Machine-learning estimates, not calculations

crystal, symmetry, case, functional, result
InP, -, "diffusing Pd interstitials, q = +2, zinc-blende", ML-predicted r2SCAN, rate-limiting migration barrier 0.83 eV
TiO2, P42/mnm, "Ru(i) in charge state +1, rutile", ML-estimated HSE06, migration barrier 1.41 eV
"hafnon, HfSiO4", -, As_O + V_O complex [+1], surrogate r2SCAN, diffusion barrier 2.8 eV
SiC, -, "mobile interstitial He, q = +2, 4H", ML-predicted r2SCAN, migration barrier 1.96 eV
GeO2, -, "+3 state of the interstitial Bi atom, rutile", estimated HSE06, rate-limiting migration barrier 1.68 eV
Y3Al5O12, -, "+3 state of Cr on interstitial sites, garnet", ML-r2SCAN, migration energy 1.18 eV
Ge, Fd-3m, "interstitial Nb diffusion, diamond-cubic, charge 0", ML-r2SCAN, activation energy for migration 1.62 eV
Si, Fd-3m, "Se(i) with charge -2, diamond-cubic", ML-r2SCAN, migration enthalpy 1.03 eV